Values estimated by a neural network for materials that may not exist:

Q: What does ML-r2SCAN with HSE06 band edges give for a Sm antisite on the Y site (Sm_{Y}) in SmYO3 [Pnma, orthorhombic] (remark: further charges may be stable; 4f levels left out)?
A: The charge-state transition level (+/0) referenced to the VBM is 0.62 eV.

Task: estimate the ML-DD-RSH-CAM result for a vacancy on the N sublattice (V_{N}) in BaGe6N8 [Imm2, orthorhombic] (remark: further charges may be stable).
Answer: charge-state transition level (+/0) referenced to the VBM 3.07 eV

Q: What does ML-r2SCAN with HSE06 band edges give for interstitial Cl (Cl_{i}) in ordered Ga0.5Al0.5Cl3 [R-3, rhombohedral] (remark: further charges may be stable)?
A: The charge-state transition level (+/0) referenced to the VBM is 2.07 eV.

Q: What does ML-DD-RSH-CAM give for interstitial O in SnLa4O7 [Pmn21] (remark: further charges may be stable)?
A: The charge-state transition level (+/0) referenced to the VBM is 0.94 eV.

Q: What does ML-HSE06 give for Cl substituting for O (Cl_{O}) in Ca3WO6 [R-3, rhombohedral] (remark: further charges may be stable)?
A: The charge-state transition level (+/0) referenced to the VBM is 3.85 eV.

Task: estimate the ML-DD-RSH-CAM result for interstitial H in Mg3RuO5 [Cc] (remark: further charges may be stable).
Answer: charge-state transition level (+/0) referenced to the VBM 2.32 eV

Q: What does ML-HSE06 give for interstitial H in CaS [Fm-3m] (remark: further charges may be stable)?
A: The charge-state transition level (+/0) referenced to the VBM is 2.23 eV.

Q: What does ML-r2SCAN with HSE06 band edges give for Cd on Na's site in Na6CdF8 [Fm-3m] (remark: further charges may be stable)?
A: The charge-state transition level (+/0) referenced to the VBM is 5.67 eV.

Q: What does ML-r2SCAN with HSE06 band edges give for F vacancy in KZnF3 [Pm-3m] (remark: further charges may be stable)?
A: The charge-state transition level (+/0) referenced to the VBM is 4.90 eV.

Task: estimate the ML-r2SCAN with HSE06 band edges result for a S antisite on the O site (S_{O}) in ThOS [P4/nmm, tetragonal] (remark: further charges may be stable).
Answer: charge-state transition level (+/0) referenced to the VBM 0.07 eV

Q: What does ML-r2SCAN with HSE06 band edges give for Fe substituting for Hf (Fe_{Hf}) in hafnon (HfSiO4) (remark: further charges may be stable)?
A: The charge-state transition level (+/0) referenced to the VBM is 0.65 eV.

Q: What does ML-r2SCAN with HSE06 band edges give for a H interstitial defect (H_{i}) in PbSn3Se4 [Pm, monoclinic] (remark: further charges may be stable)?
A: The charge-state transition level (+/0) referenced to the VBM is 0.82 eV.

Q: What does ML-HSE06 give for Zr substituting for Nd (Zr_{Nd}) in Nd2O2Te [I4/mmm, tetragonal] (remark: further charges may be stable; 4f levels left out)?
A: The charge-state transition level (+/0) referenced to the VBM is 1.74 eV.

Q: What does ML-HSE06 give for Sb substituting for Sn (Sb_{Sn}) in Cu2ZnSnS4 [I-4, tetragonal] (remark: further charges may be stable)?
A: The charge-state transition level (+/0) referenced to the VBM is 0.66 eV.

Task: estimate the ML-r2SCAN with HSE06 band edges result for Dy substituting for Sr (Dy_{Sr}) in Sr2V2O7 [C2/m, monoclinic] (remark: further charges may be stable; 4f levels left out).
Answer: charge-state transition level (+/0) referenced to the VBM 3.92 eV

Task: estimate the ML-r2SCAN with HSE06 band edges result for Fe substituting for Zn (Fe_{Zn}) in Zn3O(SO4)2 [P21/m, monoclinic] (remark: further charges may be stable).
Answer: charge-state transition level (+/0) referenced to the VBM 2.65 eV

Task: estimate the ML-r2SCAN with HSE06 band edges result for a vacancy on the P sublattice (V_{P}) in MgLiP [P-62m, hexagonal] (remark: further charges may be stable).
Answer: charge-state transition level (+/0) referenced to the VBM 1.81 eV

Q: What does ML-r2SCAN with HSE06 band edges give for vanadium substituting for Ti in ZnTiO3 [R-3, rhombohedral] (remark: further charges may be stable)?
A: The charge-state transition level (+/0) referenced to the VBM is 2.73 eV.

Task: estimate the ML-DD-RSH-CAM result for Mo on Ta's site in Sr4Ta2O9 [P63/m] (remark: further charges may be stable).
Answer: charge-state transition level (+/0) referenced to the VBM 4.28 eV

Task: estimate the ML-r2SCAN with HSE06 band edges result for a H interstitial defect (H_{i}) in ordered In0.5Ga0.5N [Pmc21, orthorhombic] (remark: further charges may be stable).
Answer: charge-state transition level (+/0) referenced to the VBM 1.56 eV

Task: estimate the ML-DD-RSH-CAM result for La substituting for F (La_{F}) in AuOF [R-3, rhombohedral] (remark: further charges may be stable).
Answer: charge-state transition level (+/0) referenced to the VBM 3.08 eV

Q: What does ML-HSE06 give for Si substituting for P (Si_{P}) in Sr3P4 [Fdd2, orthorhombic] (remark: further charges may be stable)?
A: The charge-state transition level (+/0) referenced to the VBM is 0.39 eV.

Task: estimate the ML-HSE06 result for Cl substituting for O (Cl_{O}) in ScGaTeO6 [P42nm, tetragonal] (remark: further charges may be stable).
Answer: charge-state transition level (+/0) referenced to the VBM 3.35 eV

Task: estimate the ML-r2SCAN with HSE06 band edges result for N substituting for O (N_{O}) in In2TiO5 [Pnma, orthorhombic] (remark: further charges may be stable).
Answer: charge-state transition level (+/0) referenced to the VBM 1.57 eV